Estimated by a model fitted to DFT

Formula & Space group & System & Functional & Remark & Result \\
\hline
diamond cubic Si & Fd$\bar{3}$m & N$_\text{Si}$–Mn$_\text{i}$ complex & ML-estimated HSE & - & binding energy (positive if they attract) (N_Si(-1) + Mn_i(+1) → N_Si–Mn_i(0)) 2.25 eV \\
Y$_2$O$_3$ & Ia$\bar{3}$ & Ar diffusing interstitially, bixbyite, charge state 0 & ML-r²SCAN & - & migration barrier 1.31 eV \\
wurtzite GaN & P6$_3$mc & Ca$_\text{Ga}$–Sc$_\text{Ga}$ complex & ML-estimated HSE & shallow levels aren't counted & transition level above valence band (+1/0) 0.07 eV \\
SiGe & F$\bar{4}$3m & Ag diffusing interstitially, ordered zinc-blende, charge state 0 & surrogate r²SCAN & - & migration barrier 0.49 eV \\